Estimated by a model fitted to DFT

compound	symmetry	system	theory	remark	result
diamond-cubic Ge	Fd-3m	Te on Ge's site next to a vacancy of Ge	ML-hybrid DFT (HSE06)	-	complex binding energy (Te$_{Ge}^{+2}$ + Va$_{Ge}^{-2}$ -> (Te$_{Ge}$-Va$_{Ge}$)$^{0}$, energy released on pairing) 2.06 eV
Si	Fd-3m	W migration by the vacancy mechanism, diamond-cubic, on Si's site, paired with a vacancy of Si, charge -2	ML-hybrid DFT (HSE06)	-	migration barrier 2.11 eV
3C-SiC	#216	(Al$_{Si}$ + As$_{C}$) complex	estimated hybrid DFT (HSE06)	shallow levels aren't counted	ε(0/+1) − E$_v$ 0.06 eV
m-HfO$_2$	-	(Na$_{Hf}$ + Si$_{Hf}$) complex	ML-predicted hybrid DFT (HSE06)	-	complex binding energy (Na$_{Hf}^{+1}$ + Si$_{Hf}^{0}$ -> (Na$_{Hf}$-Si$_{Hf}$)$^{+1}$, energy released on pairing) 1.44 eV
ordered Hf$_{0.5}$Zr$_{0.5}$O$_2$	#7	(La$_{Zr}$ + Ta$_{Zr}$) complex, ordered alloy structure	ML-predicted hybrid DFT (HSE06)	-	complex binding energy (La$_{Zr}^{+1}$ + Ta$_{Zr}^{+1}$ -> (La$_{Zr}$-Ta$_{Zr}$)$^{+2}$, energy released on pairing) 0.01 eV
rutile TiO2	P42/mnm	Ca on Ti's site next to Li on Ti's site	estimated hybrid DFT (HSE06)	-	complex binding energy (Ca$_{Ti}^{0}$ + Li$_{Ti}^{-1}$ + h⁺ -> (Ca$_{Ti}$-Li$_{Ti}$)$^{0}$, energy released on pairing) 1.01 eV
alpha-Al$_2$O$_3$	#167	(Sc$_{Al}$ + O$_{i}$) complex	ML-predicted hybrid DFT (HSE06)	shallow levels aren't counted	ε(-2/0) − E$_v$ 4.1 eV
sphalerite (ZnS)	-	(Ga$_{S}$ + Sc$_{Zn}$) complex	surrogate hybrid DFT (HSE06)	shallow levels aren't counted	ε(0/+1) − E$_v$ 1.12 eV
α-quartz SiO2	P3221	Be on Si's site next to interstitial Cu	estimated hybrid DFT (HSE06)	-	complex binding energy (neutral pair from neutral constituents, energy released on pairing) 7.4 eV
c-In$_2$O$_3$	-	(F$_{O}$ + Te$_{O}$) complex	ML-hybrid DFT (HSE06)	shallow levels aren't counted	ε(+3/+5) − E$_v$ 0.49 eV
indium gallium zinc oxide (InGaZnO$_4$)	#10	(H$_{i}$ + N$_{i}$) complex, ordered alloy structure	ML-predicted hybrid DFT (HSE06)	shallow levels aren't counted	ε(0/+1) − E$_v$ 1.36 eV
h-BN	#194	(Va$_{B}$ + Ni$_{i}$) complex	ML-estimated hybrid DFT (HSE06)	shallow levels aren't counted	ε(0/+1) − E$_v$ 0.74 eV
C-type Y$_2$O$_3$	-	(Ge$_{Y}$ + C$_{i}$) complex	ML-estimated hybrid DFT (HSE06)	shallow levels aren't counted	ε(-1/0) − E$_v$ 3.49 eV
zinc selenide (ZnSe)	-	diffusion of Zn-site As via Zn vacancies, singly positive	estimated hybrid DFT (HSE06)	-	migration barrier 2.09 eV
tetragonal rutile SnO$_2$	-	(Lu$_{Sn}$ + Si$_{Sn}$) complex	ML-estimated hybrid DFT (HSE06)	-	complex binding energy (Lu$_{Sn}^{0}$ + Si$_{Sn}^{0}$ -> (Lu$_{Sn}$-Si$_{Sn}$)$^{0}$, energy released on pairing) 0.82 eV
lanthanum aluminum oxide (LaAlO$_3$)	#167	Sb hopping between interstitial positions, rhombohedral, singly negative	ML-predicted DFT (r2SCAN)	-	migration barrier 0.9 eV
indium phosphide (InP)	-	(Cd$_{In}$ + Li$_{i}$) complex	estimated hybrid DFT (HSE06)	-	complex binding energy (Cd$_{In}^{-1}$ + Li$_{i}^{+1}$ -> (Cd$_{In}$-Li$_{i}$)$^{0}$, energy released on pairing) 0.43 eV
monoclinic ZrO$_2$	-	(Te$_{O}$ + Va$_{Zr}$) complex	estimated hybrid DFT (HSE06)	-	complex binding energy (Te$_{O}^{0}$ + Va$_{Zr}^{0}$ -> (Te$_{O}$-Va$_{Zr}$)$^{0}$, energy released on pairing) 5.85 eV
tetragonal SrTiO$_3$	#140	(Mn$_{Ti}$ + N$_{O}$) complex	surrogate hybrid DFT (HSE06)	shallow levels aren't counted	ε(+6/+8) − E$_v$ 0.48 eV
cubic diamond (C)	-	(As$_{C}$ + Li$_{i}$) complex	estimated hybrid DFT (HSE06)	shallow levels aren't counted	ε(0/+1) − E$_v$ 2.81 eV
Co	P63/mmc	Lu migration by the vacancy mechanism, hcp, on Co's site, paired with a vacancy of Co	ML-DFT (r2SCAN)	-	migration barrier 1.33 eV
beta-Ga$_2$O$_3$	-	(Cl$_{O}$ + Ta$_{Ga}$) complex	surrogate hybrid DFT (HSE06)	-	complex binding energy (Cl$_{O}^{+1}$ + Ta$_{Ga}^{+1}$ -> (Cl$_{O}$-Ta$_{Ga}$)$^{+2}$, energy released on pairing) -0.68 eV
zinc-blende Si$_{0.5}$Ge$_{0.5}$	-	(Ba$_{Si}$ + Cu$_{i}$) complex, ordered alloy structure	ML-predicted hybrid DFT (HSE06)	shallow levels aren't counted	E$_c$ − ε(0/+1) 0.69 eV
wurtzite ZnO	P63mc	Zr on Zn's site next to interstitial Be	ML-predicted hybrid DFT (HSE06)	-	complex binding energy (p-type limit, E$_F$ = E$_v$, energy released on pairing) -1.77 eV